Predictions of a model fitted to DFT for known or invented materials (not first-principles results)

[ML-DFT (r2SCAN)] Si (space group I41/amd), dilute Mg solute: heat of solution ΔH_sol from the pure element = 0.92 eV